Estimates for ideal, clean interfaces

ML-estimated r²SCAN+rVV10 run on P63/mmc PtSb(10-10) on Pnma PdGe(111) finished: work of separation = 1.6 J/m2
ML-estimated r²SCAN+rVV10 run on SrTl(110)/NbRh3(110) finished: work of separation = 3.06 J/m2